Estimates for ideal, clean interfaces

Formula & Method & Remark & Work of separation W_sep [J m⁻²] \\
\hline
Co(0001) coating on NbN(001) & surrogate r2SCAN+rVV10 & this method has passed no lab check, and failed one on pairs that react & 3.07 \\
Ir(111) coating on Ta2C(01−12) & surrogate r2SCAN+rVV10 & this method has passed no lab check, and failed one on pairs that react & 4.77 \\
CoAl(110)/ScTe(10-10) interface & surrogate r2SCAN+rVV10 & - & 1.32 \\
AgScSe2(10-10)/Ca3AsN(100) interface & surrogate r2SCAN+rVV10 & - & 0.78 \\